{"compound": "intermetallic Mg3Rh2Zn4", "space_group": "No. 12", "method": "ML-r²SCAN", "ωp [eV]": 5.0}
{"compound": "a-Sb29As8S32Se31", "method": "an ML model of a learned potential", "specific mass [g/cm³]": 4.4}
{"compound": "WRu4Ir2In3O16", "space_group": "No. 107", "method": "ML-GGA-PBEsol", "shear modulus [GPa]": 89}
{"compound": "PdTe2(0001) (P-3m1) on top of PbTiO3(100) (P4mm)", "method": "ML-r2SCAN+rVV10 with HSE06 band edges", "remark": "this method failed a lab check", "ΦBn [eV]": 1.7}